Properties predicted by machine learning for possibly hypothetical materials

At the ML-r2SCAN+U level, a neutral O vacancy in Cs2MgSnO4 (Cmc21) (O-rich) shows a ΔEf of 3.6 eV.